Estimates, from a fitted model

We study Bi₆MoO₁₂ [R-3], whose ML-estimated lattice thermal conductivity κ_L is 0.8 W/(m K).